# Estimates from a network trained on simulations for materials that may not exist (not calculations)

## tetragonal SrMg2MnF8 in I-4, no. 82
ML-r²SCAN+U results
electron band mass: 0.55 mₑ

## trigonal Sr5Nb4O15 in P-3m1, no. 164
ML-r2SCAN meta-GGA results
electron band mass: 1.41 mₑ

## Cs2UBr6 in Fm-3m
ML-r²SCAN+U+rVV10 results
electron band mass: 9.5 mₑ

## monoclinic CuMo3O6(SiO4)2 in P2_1/m, no. 11
ML-r²SCAN+U results
electron band mass: 9.8 mₑ

## monoclinic Ba6Zr2Sn3S13 in P2/m, no. 10
ML-r²SCAN+rVV10 results
electron band mass: 0.58 mₑ

## BaPdTeO6 in P312
ML-r2SCAN meta-GGA results
electron band mass: 2.49 mₑ

## orthorhombic Cu3TaSe2O2 in Cmm2, no. 35
ML-r2SCAN meta-GGA results
electron band mass: 0.72 mₑ

## monoclinic CaTiCr(ClO4)3 in Cc, no. 9
ML-r²SCAN+U results
electron band mass: 9.8 mₑ